At the ML-r2SCAN with HSE06 band edges level, Cl(O) in yttrium niobium oxide (YNbO₄) [I4₁/a, No. 88] (at the chemical potential limit most favorable to the defect) (remark: further charges may be stable) shows a midgap formation energy of 1.3 eV. According to an ML model of the study of a defect (r2SCAN, against HSE06's band edges), interstitial Li in Ba2CaO3 [P-3m1] (remark: further charges may be stable) has a defect formation energy at mid-gap under the most favorable growth conditions of -0.6 eV. According to ML-r2SCAN with HSE06 band edges, Gd(Tl) in TlV₃GaSi₃O₁₄ [P2₁2₁2₁, No. 19] (at the chemical potential limit most favorable to the defect) (remark: further charges may be stable) has a midgap formation energy of 1.3 eV. At the ML model of the study of a defect (r2SCAN, against HSE06's band edges) level, Nbᵢ in silver tantalum niobium sulfide (Ag₂TaNbS₆) [R3, No. 146] (remark: further charges may be stable) shows a defect formation energy at mid-gap under the most favorable growth conditions of 0.7 eV. According to an ML model of the study of a defect (r2SCAN+rVV10, against HSE06's band edges), Li(Zn) in magnesium zinc tin arsenide (MgZnSn₂As₄) [I4̄, No. 82] (remark: further charges may be stable) has a defect formation energy at mid-gap under the most favorable growth conditions of 0.5 eV. At the ML-r2SCAN with HSE06 band edges level, V(Ce) in rubidium cerium yttrium sulfide (Rb₂CeY₂S₆) [C2/m, No. 12] (at the chemical potential limit most favorable to the defect) (remark: further charges may be stable) shows a midgap formation energy of 3.3 eV. At the ML model of the study of a defect (r2SCAN+rVV10, against HSE06's band edges) level, Hᵢ in mercury cadmium telluride (HgCdTe₂) [P4̄m2, No. 115] (remark: further charges may be stable) shows a defect formation energy at mid-gap under the most favorable growth conditions of 1.4 eV. At the ML-r2SCAN+rVV10 with HSE06 band edges level, V(Be) in silver beryllium indium selenide (AgBeInSe₃) [Cm, No. 8] (at the chemical potential limit most favorable to the defect) (remark: further charges may be stable) shows a midgap formation energy of 0.4 eV. According to an ML model of the study of a defect (r2SCAN+rVV10, against HSE06's band edges, with one trapped carrier's self-interaction removed), Li(Cd) in magnesium cadmium selenide (Mg₃CdSe₄) [P4̄3m, No. 215] (remark: further charges may be stable) has a defect formation energy at mid-gap under the most favorable growth conditions of 0.4 eV. At the ML-r2SCAN with HSE06 band edges level, Nb(Hf) in cerium hafnium oxide (CeHf₃O₈) [P1, No. 1] (at the chemical potential limit most favorable to the defect) (remark: further charges may be stable) shows a midgap formation energy of -0.1 eV. At the ML-r2SCAN with HSE06 band edges level, Y(Ba) in barium strontium yttrium oxide (BaSrY₄O₈) [Pmc2₁, No. 26] (at the chemical potential limit most favorable to the defect) (remark: further charges may be stable) shows a midgap formation energy of -0.6 eV. At the ML-r2SCAN with HSE06 band edges level, Cr(Yb) in lanthanum ytterbium sulfide (La₂YbS₄) [I4̄2d, No. 122] (at the chemical potential limit most favorable to the defect) (remark: further charges may be stable) shows a midgap formation energy of 1.2 eV. At the ML-r2SCAN with HSE06 band edges level, V(O) in B3 ZnO (at the chemical potential limit most favorable to the defect) (remark: further charges may be stable) shows a midgap formation energy of 0.2 eV. According to an ML model of the study of a defect (r2SCAN, against HSE06's band edges), Be(B) in BP [P6₃mc, No. 186] (remark: further charges may be stable) has a defect formation energy at mid-gap under the most favorable growth conditions of 0.5 eV. At the ML-r2SCAN+rVV10 with HSE06 band edges level, N(Cd) in magnesium cadmium zinc selenide (MgCd₂ZnSe₄) [I4̄, No. 82] (at the chemical potential limit most favorable to the defect) (remark: further charges may be stable) shows a midgap formation energy of 3.7 eV. According to ML-r2SCAN with HSE06 band edges, Cl(O) in Ruddlesden–Popper Ba₃Zr₂O₇ (at the chemical potential limit most favorable to the defect) (remark: further charges may be stable) has a midgap formation energy of -0.1 eV.